K2ScPSe4 in P2/m by ML-r2SCAN+rVV10 -> average electron effective mass 0.45 m_0